These calculated values have been blurred a little, so none is exact.

For the lowest energy found relative to the nearest-neighbour configuration for defects 3.61 Å apart in charge state 0 of Be incorporated on the B sublattice paired with C incorporated on the B sublattice (BeB–CB) in BN (#216), approximate DFT (r2SCAN) yields about 0.2 eV.
Going by approximate DFT (r2SCAN), the lowest energy found relative to the nearest-neighbour configuration for defects 5.67 Å apart in charge state -1 for In incorporated on the Ga sublattice paired with Mg incorporated on the Ga sublattice (InGa–MgGa) in ZB AsGa should be about 0.17 eV.
The value we adopt for the approximate DFT (r2SCAN) lowest energy found relative to the nearest-neighbour configuration for defects 3.23 Å apart in charge state 0 of Cd on Ga's site next to O on N's site in wurtzite GaN (P63mc) is 0.7 eV.
Our approximate DFT (r2SCAN) estimate of the lowest energy found relative to the nearest-neighbour configuration for defects 3.86 Å apart in charge state +2 for Ga incorporated on the Al sublattice paired with an O monovacancy (GaAl–VO) in corundum (Al2O3) is 0.2 eV.
What does approximate DFT (r2SCAN) give for the lowest energy found relative to the nearest-neighbour configuration for defects 4.54 Å apart in charge state -1 of In incorporated on the Hf sublattice paired with Ti incorporated on the Hf sublattice (InHf–TiHf) in m-HfO2? 0.39 eV.
Our approximate DFT (r2SCAN) estimate of the lowest energy found relative to the nearest-neighbour configuration for defects 3.89 Å apart in charge state +2 for F incorporated on the O sublattice paired with an O-on-N antisite (FO–ON) in N2OSi2 (#36) is about -0.05 eV.
In approximate DFT (r2SCAN), the lowest energy found relative to the nearest-neighbour configuration for defects 4.28 Å apart in charge state 0 associated with F incorporated on the O sublattice paired with Sc incorporated on the Hf sublattice (FO–ScHf) in monoclinic HfO2 is 0.51 eV.
Result for Ga incorporated on the Zr sublattice paired with N incorporated on the O sublattice (GaZr–NO) in monoclinic O2Zr, approximate DFT (r2SCAN) level, lowest energy found relative to the nearest-neighbour configuration for defects 4.94 Å apart in charge state -2: 0.04 eV.
The value we adopt for the approximate DFT (r2SCAN) lowest energy found relative to the nearest-neighbour configuration for defects 4.59 Å apart in charge state -2 of C incorporated on the O sublattice paired with Si incorporated on the Hf sublattice (CO–SiHf) in HfO2 (#29) is about 1.2 eV.
When O incorporated on the C sublattice paired with a C monovacancy (OC–VC) in 4H-CSi (#186) is treated with approximate DFT (r2SCAN), the lowest energy found relative to the nearest-neighbour configuration for defects 4.35 Å apart in charge state +2 is 1.03 eV.
Method: approximate DFT (r2SCAN); property: lowest energy found relative to the nearest-neighbour configuration for defects 4.71 Å apart in charge state +1; structure: As on Ge's site next to Si on Ge's site in diamond-cubic Ge (Fd-3m); value: 0.12 eV.
Note that the approximate DFT (r2SCAN) lowest energy found relative to the nearest-neighbour configuration for defects 4.48 Å apart in charge state +2 for F on O's site next to F on O's site in cubic Sc2O3 (Ia-3) is about 0.0 eV.
Approximate DFT (r2SCAN) puts the lowest energy found relative to the nearest-neighbour configuration for defects 4.4 Å apart in charge state -2 for N on O's site next to Sc on Zr's site in monoclinic ZrO2 (P21/c) at about -0.18 eV.
The entry for In on Hf's site next to N on O's site in monoclinic HfO2 (P21/c) records the approximate DFT (r2SCAN) lowest energy found relative to the nearest-neighbour configuration for defects 4.92 Å apart in charge state -2 as -0.17 eV.
Question: For Cl incorporated on the O sublattice paired with Si incorporated on the Al sublattice (ClO–SiAl) in alpha-Al2O3, what is the lowest energy found relative to the nearest-neighbour configuration for defects 3.86 Å apart in charge state +2 in approximate DFT (r2SCAN)? Answer: about -0.20 eV.
For a substitutional As atom paired with a substitutional As atom (AsSi–AsSi) in diamond cubic Si (#227), the lowest energy found relative to the nearest-neighbour configuration for defects 3.85 Å apart in charge state +2 expected from approximate DFT (r2SCAN) is about -0.48 eV.
